Surrogate-model predictions

Calculations on cubic Rb2Se(110) grown on cubic BeS(110) with surrogate r2SCAN+rVV10 yield a work per unit area to separate the interface into two free surfaces of 0.4 J/m2.